Surrogate-model predictions

Crystal	Theory	Remark	Ideal work of separation [J/m^2]
interface between La(111) and rock salt-structured ScN(001)	ML-predicted r2SCAN+rVV10	this method failed its lab check	1.52
rhombohedral LaAlO₃(101̄4)/ZnTe(110) junction	ML-predicted r2SCAN+rVV10	-	0.77
TaN(112̄0) (P6̄m2)/YN(100) junction	ML-predicted r2SCAN+rVV10	this method failed a lab check: work of separation	2.08
Re(0001)/HoAs(100) junction	ML-predicted r2SCAN+rVV10	-	2.4